Estimated by a model fitted to DFT

P63/mmc Hf(10-11) on Pnma TlAgTe(101) by ML-r2SCAN+rVV10 (remark: this method failed a lab check: work of separation) => work of separation 2.1 J/m²
MoO₃(100) covered by As₂Te₃(001) by ML-r2SCAN+rVV10 => work of separation 0.32 J/m²
Be(0001)/FeB-structured TiSi(210) interface by ML-r2SCAN+rVV10 (remark: this method has passed no lab check, and failed one on pairs that react) => work of separation 2.66 J/m²
Cs₂TeCl₆(110) covered by BaSnO₃(110) by ML-r2SCAN+rVV10 => work of separation 0.78 J/m²
VNi₃(101) covered by MgCu₂(111) by ML-r2SCAN+rVV10 => work of separation 3.96 J/m²
Ir(100) covered by Pd₄Se(001) by ML-r2SCAN+rVV10 => work of separation 4.71 J/m²
SrMg₂Sb₂(0001) covered by CaZn₂As₂(101̄1) by ML-r2SCAN+rVV10 => work of separation 0.8 J/m²
Pna21 MgGeN2(010) on P-4m2 Ga2AsP(100) [zincblende (110)] by ML-r2SCAN+rVV10 => work of separation 1.48 J/m²